Estimated by a model fitted to DFT

When hexagonal Ta2AlC(0001)/tetragonal Hf3Ge2(100) is calculated with surrogate r2SCAN+rVV10, the separation work is 4 J/m^2.

We ran surrogate r2SCAN+rVV10 on tetragonal W2B(101)/hexagonal Nb2AlC(0001) and found that its separation work is 5.7 J/m^2.

We ran surrogate r2SCAN+rVV10 on I4/mmm TaNi2(001) on Fm-3m YP(100) and found that its separation work is 2.5 J/m^2.

We ran surrogate r2SCAN+rVV10 on rhombohedral KDyS2(0001)/orthorhombic Ag2BaSnSe4(010) and found that its separation work is 0.3 J/m^2.

When hexagonal Lu(0001)/cubic BaZrO3(100) is calculated with surrogate r2SCAN+rVV10 (remark: this method failed a lab check: work of separation), the separation work is 1.9 J/m^2.

When orthorhombic CaTi2O4(001)/cubic BP(100) is calculated with surrogate r2SCAN+rVV10 (remark: this method failed a lab check: work of separation), the separation work is 2 J/m^2.

When monoclinic CoGe(100)/tetragonal ZnP2(001) is calculated with surrogate r2SCAN+rVV10 (remark: this method failed a lab check: work of separation), the separation work is 1.7 J/m^2.

We ran surrogate r2SCAN+rVV10 on Fm-3m Ni(110) on Pm-3m SmRh(110) and found that its separation work is 3.6 J/m^2.

We ran surrogate r2SCAN+rVV10 on hexagonal YB2(10-11)/cubic ScPd3(111) and found that its separation work is 3.1 J/m^2.

We ran surrogate r2SCAN+rVV10 on hexagonal ThIr5(0001)/cubic Cu3Au(100) and found that its separation work is 4.5 J/m^2.

When I41/a BaWO4(001) on Fm-3m YN(100) is calculated with surrogate r2SCAN+rVV10, the separation work is 0.8 J/m^2.

We ran surrogate r2SCAN+rVV10 on hexagonal Co(10-10)/cubic Cr(111) and found that its separation work is 4.3 J/m^2.